ScAl3N4 (Amm2), Ca on Sc's site / an ML model of the study of a defect (r2SCAN, against HSE06's band edges, with one trapped carrier's self-interaction removed) (remark: further charges may be stable) / mid-gap defect formation energy in the most favourable chemical-potential limit 1.83 eV
amorphous Ti22B78 (2.778 g/cm3) / ML-DFT-r2SCAN (remark: a learned potential made the glass) / static k value 19.1
Ca3Al14O24 (Cm), Ca vacancy, in the growth that favours it most / ML-r2SCAN with HSE06 band edges (remark: further charges may be stable) / formation energy (EF = Eg/2) 0.35 eV
Al3Sc(111) bonded to corundum-type Al2O3(0001) / ML-r2SCAN+rVV10 with HSE06 band edges / n-type Schottky barrier 4.61 eV
LaGe deposited on 3C-SiC(110) / ML-DFT-r2SCAN / interface energy 1.86 J m-2
amorphous Ge13Sb25Se62 / ML-r2SCAN+D3 (remark: a learned potential made the glass) / estimated band gap excluding tail states 1.67 eV
Sn2O(SO4) (ditin(II) oxide sulfate) (P-421c) / ML-DFT-r2SCAN / mh 3.11 m_e
BeF2(10-10) deposited on La2Pd2O5(100) / ML-r2SCAN+rVV10 with HSE06 band edges / barrier height for holes going from the film to the substrate -4.93 eV